These calculated values have been blurred a little, so none is exact

At the approximate HSE06 level, substitutional Sc on the Mg site in the first coordination shell of the V_Mg defect in rock-salt MgO shows a neutral-state association energy of 6.37 eV.